Machine-learning estimates, not calculations

{"compound": "body-centered cubic V (100)/cubic LaZn (110) interface", "method": "ML-predicted r²SCAN+rVV10", "work of separation (WoS) [J/m^2]": 2.57}
{"compound": "P-3m1 Rb2PtC2(10-10) on Cm AlGa3N4(010) [wurtzite (11-20)]", "method": "ML-predicted r²SCAN+rVV10", "work of separation (WoS) [J/m^2]": 0.51}
{"compound": "FeB-type ZrGe (010)/β-Co (100) interface", "method": "ML-predicted r²SCAN+rVV10", "work of separation (WoS) [J/m^2]": 3.67}
{"compound": "Al3Sc (111) in contact with N-terminated antiperovskite-type Ti3AlN (001)", "method": "ML-predicted r²SCAN+rVV10", "remark": "this method has passed no lab check, and failed one on pairs that react", "interfacial cleavage energy [J/m^2]": 2.46}
{"compound": "body-centered cubic Ta (110)/tetragonal Ti5Si4 (101) interface", "method": "ML-predicted r²SCAN+rVV10", "work of separation (WoS) [J/m^2]": 4.22}
{"compound": "rhombohedral RbDyO2 (0001)/cubic AgBr (100) interface", "method": "ML-predicted r²SCAN+rVV10", "work of separation (WoS) [J/m^2]": 0.4}
{"compound": "tetragonal MnPd (101)/scheelite-type CaWO4 (101) interface", "method": "ML-predicted r²SCAN+rVV10", "remark": "this method failed a lab check: work of separation", "work of separation (WoS) [J/m^2]": 0.88}
{"compound": "HfO2 (010) (Pbca)/orthorhombic Si2N2O (110) interface", "method": "ML-predicted r²SCAN+rVV10", "work of separation (WoS) [J/m^2]": 3.04}
{"compound": "Zr (0001) in contact with wurtzite-type BeO (10−10)", "method": "ML-predicted r²SCAN+rVV10", "remark": "this method failed a lab check: a work of adhesion's change between two substrates", "interfacial cleavage energy [J/m^2]": 1.24}
{"compound": "orthorhombic GeSe (100)/orthorhombic GeS (100) interface", "method": "ML-predicted r²SCAN+rVV10", "work of separation (WoS) [J/m^2]": 0.51}
{"compound": "tetragonal TaRu (101)/orthorhombic Zr3AlN (021) interface", "method": "ML-predicted r²SCAN+rVV10", "work of separation (WoS) [J/m^2]": 4.15}
{"compound": "FeB-type ZrGe (010)/trigonal SiO2 (10-10) interface", "method": "ML-predicted r²SCAN+rVV10", "remark": "this method failed a lab check: work of separation", "work of separation (WoS) [J/m^2]": 2.72}
{"compound": "Y(0001) on GaN(11−20) (wurtzite structure)", "method": "ML-predicted r²SCAN+rVV10", "remark": "this method failed its lab check", "interfacial cleavage energy [J/m^2]": 2.86}
{"compound": "hexagonal LaZn5 (10-10)/B1 HoS (100) interface", "method": "ML-predicted r²SCAN+rVV10", "work of separation (WoS) [J/m^2]": 1.48}
{"compound": "monoclinic TaSe3 (001)/cubic CoGa (110) interface", "method": "ML-predicted r²SCAN+rVV10", "work of separation (WoS) [J/m^2]": 1.13}
{"compound": "C49 ZrSi2 (010)/monoclinic Ni3Sn4 (100) interface", "method": "ML-predicted r²SCAN+rVV10", "work of separation (WoS) [J/m^2]": 3.1}
{"compound": "I4/mmm WSi2(101) on P63/mmc Sc2O2S(0001)", "method": "ML-predicted r²SCAN+rVV10", "remark": "this method failed a lab check: work of separation", "work of separation (WoS) [J/m^2]": 0.85}
{"compound": "CsCl-type TiTc (111)/hexagonal YGa2 (0001) interface", "method": "ML-predicted r²SCAN+rVV10", "work of separation (WoS) [J/m^2]": 4.65}
{"compound": "hexagonal Mg (0001)/face-centered cubic Pt (110) interface", "method": "ML-predicted r²SCAN+rVV10", "work of separation (WoS) [J/m^2]": 4.28}
{"compound": "Pnma IrSi(101) on Fm-3m LiI(100)", "method": "ML-predicted r²SCAN+rVV10", "remark": "this method failed a lab check: work of separation", "work of separation (WoS) [J/m^2]": 0.41}
{"compound": "cubic Li2Te (110)/orthorhombic InS (010) interface", "method": "ML-predicted r²SCAN+rVV10", "work of separation (WoS) [J/m^2]": 0.68}
{"compound": "hexagonal Co (0001)/hexagonal Cr2AlC (10-10) interface", "method": "ML-predicted r²SCAN+rVV10", "work of separation (WoS) [J/m^2]": 2.63}
{"compound": "face-centered cubic Rh (111)/rhombohedral Ti8C5 (0001) interface", "method": "ML-predicted r²SCAN+rVV10", "work of separation (WoS) [J/m^2]": 5.98}
{"compound": "trigonal HfTe2 (0001)/loellingite FeAs2 (010) interface", "method": "ML-predicted r²SCAN+rVV10", "remark": "this method failed a lab check: work of separation", "work of separation (WoS) [J/m^2]": 0.29}
{"compound": "face-centered cubic Pt (110)/M'-type GdTaO4 (010) interface", "method": "ML-predicted r²SCAN+rVV10", "remark": "this method failed a lab check: work of separation", "work of separation (WoS) [J/m^2]": 1.12}
{"compound": "Ibam Ba2ZnBi2(011) on P63/mmc InSe(0001)", "method": "ML-predicted r²SCAN+rVV10", "work of separation (WoS) [J/m^2]": 0.41}
{"compound": "P-Ti3AlC (111)/cubic PrB6 (111) interface", "method": "ML-predicted r²SCAN+rVV10", "work of separation (WoS) [J/m^2]": 3.92}
{"compound": "Fm-3m CoSi2(111) on C2/m Ni3Sn4(100)", "method": "ML-predicted r²SCAN+rVV10", "work of separation (WoS) [J/m^2]": 2.75}
{"compound": "tetragonal GeO2 (110)/tetragonal CuInS2 (101) interface", "method": "ML-predicted r²SCAN+rVV10", "work of separation (WoS) [J/m^2]": 1.08}
{"compound": "orthorhombic Sn2S3 (001)/monoclinic SrAl4O7 (100) interface", "method": "ML-predicted r²SCAN+rVV10", "work of separation (WoS) [J/m^2]": 0.49}
{"compound": "tetragonal TiAl3 (112)/hexagonal ScB2 (0001) interface", "method": "ML-predicted r²SCAN+rVV10", "work of separation (WoS) [J/m^2]": 4.76}
{"compound": "orthorhombic LaInO3 (110)/layered hexagonal MgMoN2 (0001) interface", "method": "ML-predicted r²SCAN+rVV10", "work of separation (WoS) [J/m^2]": 2.67}